Estimated by a model fitted to DFT

Crystal & Method & Interface separation energy [J/m²] \\
\hline
film of MgI2(0001) [P-3m1] on SrO2(001) [I4/mmm] & estimated r²SCAN+rVV10 & 0.2 \\
film of AlP(100) [F-43m] on SiS2(010) [Ibam] & estimated r²SCAN+rVV10 & 0.4 \\
Fm-3m Co(100) on Pm-3m HfRu(110) & estimated r²SCAN+rVV10 & 4.3 \\
film of Pt3Si(110) [C2/m] on HfSi2(001) [Cmcm] & estimated r²SCAN+rVV10 & 3.8 \\
film of Ni2In3(10-10) [P-3m1] on Cu3Au(111) [Pm-3m] & estimated r²SCAN+rVV10 & 2.6 \\
film of MnTiO3(0001) [R-3] on Mg3Sb2(0001) [P-3m1] & estimated r²SCAN+rVV10 & 1.4 \\
film of AlPO4(10-10) [P3_121] on Ag4SiO4(110) [P4_2/n] & estimated r²SCAN+rVV10 & 1.3 \\
film of Ru(10-10) [P6_3/mmc] on V2B3(010) [Cmcm] & estimated r²SCAN+rVV10 & 5.7 \\